Zr42C40N14H4 glass (2.497 g/cm3) by ML-r²SCAN with HSE06's shift (remark: a learned potential made the glass; this method failed a lab check) → refractive index at a wavelength of 633 nm 2.82
Si34Cr62N4 glass (2.650 g/cm3) by ML-r²SCAN with HSE06's shift (remark: a learned potential made the glass; this method failed a lab check) → refractive index at a wavelength of 633 nm 2.74